YTi4N5 (R-3m) by ML-r²SCAN -> states at the Fermi level 0.370 per eV per atom
Y4MnFeGe2AsN2 (Cmcm, orthorhombic) by ML-r²SCAN -> spin polarisation of current 9 %
Rh2Si (P4/nmm, tetragonal) by ML-r²SCAN -> unscreened plasma energy of free electrons 3.72 eV
Y2InS (R-3m) by ML-r²SCAN -> interband ε2 (3 eV) 7.75
Y2Ru2Ni15 (P2/m, monoclinic) by ML-r²SCAN -> spin polarisation at Fermi level -53 %
barium bromide chloride (P4/nmm, tetragonal) by ML-r2SCAN + spin-orbit coupling -> conduction spin splitting 0.0 meV
Zr2MnAu (P4/mmm, tetragonal) by ML-r²SCAN -> longitudinal sound speed 4.18 km/s
HgNbCl6 (R-3) by ML-HSE06, on the structure from r2SCAN+U, of the electrons alone, at long wavelengths -> refractive index 2.09
AuFeOSe (P21, monoclinic) by ML-r2SCAN shifted to the HSE06 gap -> onset of direct absorption at 1 per μm 1.68 eV
Ba2La11V12Zn2Te2O48 (R-3m, rhombohedral) by ML-HSE06 -> refractive index 2.20
Tl2Ti(AlO3)2 (R-3m) by ML-r²SCAN -> r2SCAN gap without the coupling 2.55 eV
SrRhZn4 (Pmma, orthorhombic) by ML-r²SCAN -> elastic constant (C44) 31.3 GPa
Y3Cu7Bi4 (C2/m, monoclinic) by ML-r²SCAN -> interband ε2 (1.25 eV) 26.1
WMo14V (C2/m, monoclinic) by ML-r²SCAN -> reflectance (650 nm) 60.5 %
Li24MnV7Pt8O24 (P-31m), at 300 K by ML-r²SCAN -> lattice thermal conductivity in 100 nm grains 3.65 W/(m K)
Sr2NpMoO6 (I41md) by ML-HSE06 -> reflectance below the gap 0.156